Estimates, from a fitted model

Columns: ML-estimated static dielectric constant; ML-estimated bulk modulus K [GPa]
MgSnTa2O8 | 19, 190
BBi2O6Y | 31, 91
Mg2Y2Ni5S10 | 15, 81
LiInPt2Se6 | 18, 43.8
HoZn2HCo2O5 | 15, 131
K3ErS2.82Mo0.18O12 | 6.4, 30.1
Ca2EuCrBrO6 | 10, 70
KHf2BiO6 [#99] | 54, 131
Na0.75Co0.27Zn0.73O2 [#194] | 9, 74
DyIr2NO4 | 14, 184
Pr2NiGeO6 | 19, 172
Hf0.25Ce0.15Sn0.25Zr0.1Ti0.25O2 [#60] | 28, 165
K2HSe2NO6 | 6.7, 23.4
Sr2Mg2Ge2SO11 | 9, 85
Sr3P3SbO12 | 9, 67
CaSn2(TaTe4)2 | 68, 35.3
SmEuFeRhO6 | 20, 163
Fe4Co2O9 | 18, 196
CaTi(GeO3)3 | 13, 115
CaNb4O11 | 41, 167
Dy2SSe2 | 16, 70
Nb4Si3O12 | 15, 104
GaTiTaO6 | 36, 205
SiZn2 | 20, 77